{"compound": "W3Ag4CaO12", "space_group": "P2/c", "method": "ML-r2SCAN", "enthalpy of formation [eV per atom]": -1.81}
{"compound": "Fm-3m Ar(100) on I4/mmm CaO2(001)", "method": "ML-r²SCAN+rVV10 with HSE06 band edges", "VBO (Ar relative to CaO2) [eV]": -4.70}
{"compound": "As4S5", "space_group": "P21/m", "system": "Te on As's site", "method": "an ML model of the study of a defect (r²SCAN+rVV10, against HSE06's band edges)", "remark": "further charges may be stable", "E_form (mid-gap Fermi level, growth conditions favoring the defect) [eV]": 1.06}
{"compound": "Ba2Co3", "space_group": "P-3m1", "method": "ML-r²SCAN+rVV10", "predicted bandgap [eV]": 0.00}
{"compound": "K3NbSe4", "space_group": "Pnma", "system": "Pt on Nb's site", "method": "ML-HSE06", "remark": "further charges may be stable", "(0/−) acceptor level above the valence band [eV]": 1.36}
{"compound": "GeAsAu2OF9", "space_group": "P-1", "method": "ML-HSE06", "ion-clamped dielectric constant": 2.52}
{"compound": "C7H6BNO2", "space_group": "P2_1/m", "system": "B vacancy (V_B), in the growth limit that most favours this defect", "method": "ML-r²SCAN with HSE06 band edges", "remark": "further charges may be stable", "defect formation energy with EF halfway between the VBM and CBM [eV]": 3.85}
{"compound": "BiAuBaSr", "space_group": "P4/nmm", "system": "(101) surface", "method": "ML-r2SCAN", "IP [eV]": 3.14}
{"compound": "amorphous antimony-selenium (38 at.% Sb and 62 at.% Se)", "method": "ML-r2SCAN", "remark": "a learned potential made the glass", "dielectric constant κ (static)": 28.1}
{"compound": "AuRh4Ti3", "space_group": "P4/mmm", "system": "(105) surface", "method": "ML-PBEsol", "specific surface energy [J/m²]": 2.01}
{"compound": "Nb2CaO4", "space_group": "Pmma", "method": "ML-r²SCANh", "predicted bandgap [eV]": 2.04}
{"compound": "alpha-Se2Br2", "method": "ML-r²SCAN+rVV10", "predicted bandgap [eV]": 1.65}
{"compound": "Ti16N15", "space_group": "P4/mmm", "method": "ML-r2SCAN", "shear modulus of elasticity [GPa]": 186}
{"compound": "LuBiCl6", "space_group": "Amm2", "system": "(010) surface", "method": "ML-r2SCAN", "IP [eV]": 8.10}
{"compound": "V2Zr2C3", "space_group": "R-3m", "method": "ML-r2SCAN", "shear modulus of elasticity [GPa]": 130}
{"compound": "Na2Rh2GeS6", "space_group": "C2/m", "system": "(100) surface", "method": "ML-r²SCAN+rVV10", "specific surface energy [J/m²]": 0.65}